Estimates, from a fitted model

# ML-estimated Debye temperature Θ_D [K]; ML-estimated formation energy [eV/atom]
Ba$_3$LuW$_2$O$_9$ [P6$_3$/mmc, #194]: 365, -2.98
BaV2As2O: 286, -1.39
Be$_{0.15}$P$_2$O$_{4.85}$: 478, -2.35
WAlNi$_2$ [Fm$\bar{3}$m, #225]: 295, -0.26
LuMgAu: 197, -0.68
IrRhBi$_3$: 161, -0.12
Er$_5$Bi$_3$: 186, -0.84
Y2ZrAs3Pt2Rh: 269, -1.22
TbBi$_4$Cu$_3$O$_{12}$: 340, -1.43
Zr$_5$B$_4$: 500, -0.76
SrY$_2$NiO$_5$: 420, -3.10
CaIn$_2$Ru: 241, -0.36
CaCu$_2$As$_2$: 281, -0.58
FeSn$_2$Pd: 248, -0.27
TaEuSb [Ima2]: 188, -0.71
MnSiBi3: 133, -0.03
CeNb8Au: 246, -0.09
SrRh$_2$Bi$_2$: 157, -0.49
La$_3$InN$_4$: 355, -1.25
Li$_2$Ge$_2$Ta$_2$O: 319, -0.94
HoGe2Pd [Cmcm]: 280, -0.81
NdNi0.648Pd0.072Bi2.14: 184, -0.65
Ag$_5$Co$_2$S$_6$: 199, -0.24
SrV$_2$In$_{20}$: 163, -0.11